Estimated by a model fitted to DFT

Formula  Functional  Remark  Ideal work of separation [J m-2]
Ti(0001)–Y-terminated YB2(0001) (aluminium diboride type) interface  surrogate r2SCAN+rVV10  this method has passed no lab check, and failed one on pairs that react  2.8
cubic Ir(111) on A15 W(110)  surrogate r2SCAN+rVV10  -  5.9
orthorhombic Ba2ZnAs2(010) on B1 HoN(100)  surrogate r2SCAN+rVV10  -  0.7
P4/mmm NbRu(111) on I4/mmm Tb2O2Te(101)  surrogate r2SCAN+rVV10  this method failed a lab check: work of separation  2.1
cubic BaNbO3(100) on hexagonal LaZn5(10-10)  surrogate r2SCAN+rVV10  -  2.3
cubic NiAl(110) on body-centered cubic Nb(111)  surrogate r2SCAN+rVV10  -  3.6
Ce(111)–Si-terminated Mo5Si3(110) (W5Si3 type) interface  surrogate r2SCAN+rVV10  this method has passed no lab check, and failed one on pairs that react  3.1
I4/mcm CoSn2(101) on P-3m1 TiTe2(0001)  surrogate r2SCAN+rVV10  -  0.6
cubic LaMg(110) on anti-ThCr2Si2-type Gd2BiO2(101)  surrogate r2SCAN+rVV10  -  1.8
CrB-type NiB(010) on cubic LuRh2(100)  surrogate r2SCAN+rVV10  -  3.3
I4/mmm In(110) on P-62m Pt2Ge(10-10)  surrogate r2SCAN+rVV10  -  2.3
Ca(111)–Y-terminated YB2(0001) (aluminium diboride type) interface  surrogate r2SCAN+rVV10  this method has passed no lab check, and failed one on pairs that react  1.3
hexagonal CuS(0001) on hexagonal Zr5Al3C(10-10)  surrogate r2SCAN+rVV10  -  3
La(001)–Mo2C(101) (ζ-Fe2N type) interface  surrogate r2SCAN+rVV10  this method has passed no lab check, and failed one on pairs that react  3.3
orthorhombic IrGe(001) on cubic YPo(100)  surrogate r2SCAN+rVV10  -  2.2
Fm-3m K2S(110) on P21/m ZrSe3(001)  surrogate r2SCAN+rVV10  -  0.4
orthorhombic TiSi(110) on hexagonal BaAg5(0001)  surrogate r2SCAN+rVV10  -  1.9
D0a Cu3Al(100) on MAX-phase Ti2GaN(0001)  surrogate r2SCAN+rVV10  -  4.3
rhombohedral LiRhO2(10-14) on cubic PbS(111)  surrogate r2SCAN+rVV10  -  0.7
orthorhombic PdGe(101) on rhombohedral Sb2TeSe2(0001)  surrogate r2SCAN+rVV10  this method failed a lab check: work of separation  0.8
hcp Er(10-10) on cubic TbHg(100)  surrogate r2SCAN+rVV10  -  2.5
cubic Ir(110) on orthorhombic CsPbBr3(010)  surrogate r2SCAN+rVV10  this method failed a lab check: work of separation  1.7
P-3m1 AgScSe2(10-10) on Fm-3m LiI(110)  surrogate r2SCAN+rVV10  -  0.4
tetragonal HgI2(001) on rhombohedral CaGa2As2(11-20)  surrogate r2SCAN+rVV10  -  0.3